Learned estimates of DFT results

## K3LaAs2O6 (space group P-3m1, No. 164)
ML-DFT (r2SCAN) results
VB1–VB2 splitting: 0.364 eV

## PrAgAl (space group Imm2, No. 44)
ML-DFT (r2SCAN) results
imaginary part of the dielectric constant due to interband transitions at 5 eV: 7.34